{"compound": "Tl3AgF6", "space_group": "C2/m, no. 12", "method": "ML-r²SCAN shifted to the HSE06 gap", "birefringence at a wavelength of 589 nm": 0.043}
{"compound": "Ag3RhHfO5", "space_group": "C2/m", "method": "ML-r²SCAN shifted to the HSE06 gap", "birefringence at a wavelength of 589 nm": 0.178}
{"compound": "CsGaH2AsO4F3", "space_group": "C2/c, no. 15", "method": "ML-r²SCAN shifted to the HSE06 gap", "birefringence at a wavelength of 589 nm": 0.031}
{"compound": "Ca2MnO3(AsO4)", "space_group": "Cm, no. 8", "method": "ML-r²SCAN+U shifted to the HSE06 gap", "birefringence at a wavelength of 589 nm": 0.083}
{"compound": "Fr3SnGeF7", "space_group": "I4/mmm, no. 139", "method": "ML-r²SCAN shifted to the HSE06 gap", "birefringence at a wavelength of 589 nm": 0.047}
{"compound": "C8H20N10Ni", "space_group": "P2_1/c, no. 14", "method": "ML-r²SCAN+rVV10 shifted to the HSE06 gap", "birefringence at a wavelength of 589 nm": 0.155}
{"compound": "RaPb2CdF8", "space_group": "Pmmm, no. 47", "method": "ML-r²SCAN shifted to the HSE06 gap", "birefringence at a wavelength of 589 nm": 0.0055}
{"compound": "Ho(NO3)3", "space_group": "P2_1/c, no. 14", "method": "ML-r²SCAN+rVV10 shifted to the HSE06 gap", "birefringence at a wavelength of 589 nm": 0.131}
{"compound": "Rb4Ac2LaRhO8", "space_group": "P-1, no. 2", "method": "ML-r²SCAN shifted to the HSE06 gap", "birefringence at a wavelength of 589 nm": 0.149}
{"compound": "CaAl12H12", "space_group": "Cc", "method": "ML-r²SCAN shifted to the HSE06 gap", "birefringence at a wavelength of 589 nm": 0.173}
{"compound": "NaLiAmAsF10", "space_group": "R-3, no. 148", "method": "ML-r²SCAN shifted to the HSE06 gap", "birefringence at a wavelength of 589 nm": 0.0075}
{"compound": "BaSeO4", "space_group": "Pnma", "method": "ML-r²SCAN shifted to the HSE06 gap", "birefringence at a wavelength of 589 nm": 0.0224}
{"compound": "ordered K1.5Rb0.5PuBr6", "space_group": "P2_1/m, no. 11", "method": "ML-r²SCAN+U+rVV10 shifted to the HSE06 gap", "birefringence at a wavelength of 589 nm": 0.122}
{"compound": "Ti2Hg2O3(OH)2", "space_group": "P-3m1, no. 164", "method": "ML-r²SCAN+rVV10 shifted to the HSE06 gap", "birefringence at a wavelength of 589 nm": 0.216}
{"compound": "K2In(CO3)(PO4)", "space_group": "P2_1/m, no. 11", "method": "ML-r²SCAN shifted to the HSE06 gap", "birefringence at a wavelength of 589 nm": 0.053}
{"compound": "MgVTeO6", "space_group": "P-31c, no. 163", "method": "ML-r²SCAN shifted to the HSE06 gap", "birefringence at a wavelength of 589 nm": 0.38}
{"compound": "Mg3Mn2Si4O14", "space_group": "C2/c", "method": "ML-r²SCAN+U shifted to the HSE06 gap", "birefringence at a wavelength of 589 nm": 0.090}
{"compound": "CsRbMnS2", "space_group": "Imm2, no. 44", "method": "ML-r²SCAN+rVV10 shifted to the HSE06 gap", "birefringence at a wavelength of 589 nm": 0.114}
{"compound": "Sr2HOAt", "space_group": "R3m", "method": "ML-r²SCAN shifted to the HSE06 gap+SOC", "birefringence at a wavelength of 589 nm": 0.0232}
{"compound": "Ti2Fe2B2O9", "space_group": "R-3m, no. 166", "method": "ML-r²SCAN+U shifted to the HSE06 gap", "birefringence at a wavelength of 589 nm": 0.130}
{"compound": "TlBiMnTe3", "space_group": "Cmcm, no. 63", "method": "ML-r²SCAN+rVV10 shifted to the HSE06 gap", "birefringence at a wavelength of 589 nm": 0.77}
{"compound": "ordered Cs1.5Rb0.5TcO4", "space_group": "C2/m, no. 12", "method": "ML-r²SCAN shifted to the HSE06 gap", "birefringence at a wavelength of 589 nm": 0.137}
{"compound": "CsCdCl2F", "space_group": "P21/m", "method": "ML-r²SCAN+rVV10 shifted to the HSE06 gap", "birefringence at a wavelength of 589 nm": 0.063}
{"compound": "Cs2LiSrCl5", "space_group": "Cmc2_1, no. 36", "method": "ML-r²SCAN+rVV10 shifted to the HSE06 gap", "birefringence at a wavelength of 589 nm": 0.0127}
{"compound": "C8H9F8N4NiSb", "space_group": "P4/nmm, no. 129", "method": "ML-r²SCAN+rVV10 shifted to the HSE06 gap", "birefringence at a wavelength of 589 nm": 0.111}
{"compound": "Mn3Ta2O8", "space_group": "I4_1/a, no. 88", "method": "ML-r²SCAN+U shifted to the HSE06 gap", "birefringence at a wavelength of 589 nm": 0.0200}
{"compound": "Co(C4Br6Te8)(Te3)2", "space_group": "P-1, no. 2", "method": "ML-r²SCAN+rVV10 shifted to the HSE06 gap", "birefringence at a wavelength of 589 nm": 0.79}
{"compound": "C14H6W4O7", "space_group": "P2_1, no. 4", "method": "ML-r²SCAN+rVV10 shifted to the HSE06 gap", "birefringence at a wavelength of 589 nm": 0.41}
{"compound": "RbCu2MnCl8", "space_group": "P-1, no. 2", "method": "ML-r²SCAN+U+rVV10 shifted to the HSE06 gap", "birefringence at a wavelength of 589 nm": 0.63}
{"compound": "Cs3K2Pu3Tl4Cl18", "space_group": "I4/mmm, no. 139", "method": "ML-r²SCAN+U shifted to the HSE06 gap", "birefringence at a wavelength of 589 nm": 0.0126}
{"compound": "Ca7H12Cl2", "space_group": "P-6, no. 174", "method": "ML-r²SCAN shifted to the HSE06 gap", "birefringence at a wavelength of 589 nm": 0.0243}
{"compound": "Cu2BeSnS4", "space_group": "I-4", "method": "ML-r²SCAN+rVV10 shifted to the HSE06 gap", "birefringence at a wavelength of 589 nm": 0.134}